These calculated values have been blurred a little, so none is exact

{"formula": "monoclinic ZrO2", "sg": "P21/c", "case": "Hf on Zr's site next to a vacancy of O", "xc": "approximate hybrid DFT (HSE06)", "binding energy Eb for Fermi level at the conduction band minimum (isolated defects minus complex) [eV]": -0.19}
{"formula": "4H-carborundum", "case": "defect pair of a vanadium dopant on a Si site and an interstitial H atom", "xc": "approximate hybrid DFT (HSE06)", "transition level ε(+1/0) measured from the VBM [eV]": 1.17}